All values below are estimates from a machine-learned model of what the named method would give, not calculations or measurements. Some random noise has been added.

What does surrogate r2SCAN+rVV10 give for the work of separation of La2O3(0001) coated with Au(111), with a sheet density of 6.4e14 hydrogen atoms per cm² at the boundary (remark: this method failed a lab check: a work of adhesion's change between two substrates)? about 0.81 J/m².
For an extra palladium atom between lattice sites in the interfacial region of Pt/Ge(110) (remark: an idealized interface), we find the surrogate r²SCAN solute segregation energy (energy with the dopant at its preferred interface site less that with it in the semiconductor) to be about -2.2 eV.
For the bulk-to-interface segregation energy for one palladium atom in an interstitial position in the interfacial region of Mo/Si(110) (remark: an idealized interface), the surrogate r²SCAN value is -2.2 eV.
Surrogate HSE pairing energy (isolated defects minus complex) for neutral defects for a Pt_Al-V_N pair in wurtzite AlN (P6₃mc): 3.61 eV.
We report the surrogate r²SCAN interface segregation energy (lowest-energy interface site minus semiconductor bulk site) for a single hafnium interstitial at the interface between Rh2Ge and Si(001) (remark: an idealized interface) as about -2.97 eV.
